Values estimated by a neural network for real and hypothetical materials.

ML-r2SCAN+rVV10 with HSE06 band edges run on ML BiOI contacted by Ir(100) (remark: this method failed a lab check) finished: n-SBH = -0.34 eV
ML-r2SCAN run on La2PtIr3As4 (lanthanum platinum iridium arsenide) in P-4m2 finished: modulus of rigidity = 49 GPa
ML-r2SCAN run on BaEr4Si5O17(001) in P21/m finished: E_surf = 1.19 J m⁻²
ML-r2SCAN run on CaIn2Ge2O8 in P-3 finished: formation energy from the elements = -2.02 eV/atom
ML-r2SCAN run on Na4YNbO6 (sodium yttrium niobium oxide) in C2 finished: hole effective mass mp* = 6.3 m0
an ML model of the study of a defect (r2SCAN, against HSE06's band edges) run on La2O2(O2) in C2/m, Zr substituting for La (remark: further charges may be stable) finished: mid-gap defect formation energy in the most favourable chemical-potential limit = 1.02 eV
ML-r2SCAN run on amorphous Al53Mg26Si21 oxide (remark: a learned potential made the glass) finished: ΔE_form = -3.03 eV/atom
ML-r2SCAN with HSE06 band edges run on CrSi in contact with Si(111), with N segregation (remark: this method failed a lab check) finished: n-SBH = 0.51 eV